Surrogate-model predictions

Crystal & Functional & Remark & W$_{sep}$ [J/m²] \\
\hline
hexagonal Ba$_4$Ta$_2$O$_9$ (0001) on a trigonal hafnium disulfide (0001) substrate & ML-r²SCAN+rVV10 & - & 0.3 \\
lithium fluoride (001) with an Al$_3$Sc (111) overlayer & ML-r²SCAN+rVV10 & this method failed a lab check: a work of adhesion's change between two substrates & 0.4 \\
cubic YPt$_2$ (100) on a titanium dioxide (112) (I4$_1$/amd) substrate & ML-r²SCAN+rVV10 & this method failed a lab check: work of separation & 2.2 \\
tetragonal zirconium silicon selenide (001) on a cubic Nb$_3$Au (110) substrate & ML-r²SCAN+rVV10 & - & 2.2 \\
hexagonal thallium (10$\bar{1}$1) on a hexagonal yttrium fluorosulfide (0001) substrate & ML-r²SCAN+rVV10 & this method failed a lab check: work of separation & 0.4 \\
trigonal tantalum hemicarbide (0001) on a cubic actinium (111) substrate & ML-r²SCAN+rVV10 & - & 2.9 \\
hexagonal cobalt (0001) on a tetragonal dihafnium silicide (101) substrate & ML-r²SCAN+rVV10 & - & 3.8 \\
I-42d CuGaTe2(110) on P-43m Cu3TaTe4(110) & ML-r²SCAN+rVV10 & - & 0.6 \\
Fm-3m Pd(111) on P21/m HfS3(001) & ML-r²SCAN+rVV10 & this method failed a lab check: work of separation & 1.3 \\
zinc gallate (001) with a cobalt aluminide (110) overlayer & ML-r²SCAN+rVV10 & this method failed a lab check: a work of adhesion's change between two substrates & 1.4 \\
hexagonal Nb$_5$N$_6$ (0001) on a tantalum nitride (11$\bar{2}$0) (P$\bar{6}$m2) substrate & ML-r²SCAN+rVV10 & - & 2.2 \\
Re(0001) on ZrSi(210) (FeB structure) & ML-r²SCAN+rVV10 & this method has passed no lab check, and failed one on pairs that react & 3.6 \\